ML estimates for known or invented materials (not first-principles results)

We ran ML-r2SCAN on As as a dilute alloying solute in Rh and found that its solution energy relative to the elemental solute is -0.2 eV.
We ran ML-r²SCAN with HSE06 band edges on C49-TiSi2 on SiGe(110) (remark: this method failed a lab check) and found that its Schottky barrier to the conduction band is 0.6 eV.
When IrCoAgF6 (P-31c) (T = 300 K) is calculated with ML-r²SCAN+U, the isotopically pure lattice thermal conductivity is 1.7 W m⁻¹ K⁻¹.
When amorphous Sb75Al25 oxynitride with 37% N is calculated with an ML model of a learned potential, the volumetric mass density is 4.9 g/cm³.
When the (100) surface of CaRh7V7O28(SO4) (I222) is calculated with ML-r2SCAN, the specific surface energy is 1.0 J/m2.
When a neutral vacant Sr site in Cu3Sr2La3LiAs6 (P31m) (strontium chemical potential at its upper limit) is calculated with ML-r2SCAN, the E_f is 4.6 eV.
When Ru13Mo3Bi3Ti12Sc (Immm) is calculated with ML-r2SCAN, the enthalpy of formation is -0.6 eV atom⁻¹.
We ran ML-r2SCAN on MoCo7 (Fd-3m) and found that its mean linear CTE at 300 K is 11 10⁻⁶/K.